Machine-learning estimates, not calculations

Be_Hf with a neighbouring V_Hf in charge state -6 in monoclinic HfO2 was studied in ML-predicted r2SCAN, where its diffusion barrier equals 1.85 eV.